Learned estimates of DFT results for real and hypothetical materials

Calculations on Co6In2Si in Amm2 with ML-DFT (r2SCAN) yield a ρλ figure of merit along the worst transport axis of 25.9 ×10⁻¹⁶ Ω m².

With ML-DFT (r2SCAN), we obtain for CaSc2Rh3 in P4/mmm a ρλ figure of merit along the worst transport axis of 14.6 ×10⁻¹⁶ Ω m².